Values estimated by a neural network for possibly hypothetical materials (not calculations).

Li3O2(PO3)2 [P21/c] | ML-r2SCAN | bulk modulus 44.9 GPa
AlAs2LiSr2Te [#10] | ML-r2SCAN | bulk modulus 43.1 GPa
Ho3NdS6 [#11] | ML-r2SCAN | bulk modulus 80 GPa
Cd(NO3)Cl [Pnma] | ML-r²SCAN+D4 | bulk modulus 26.9 GPa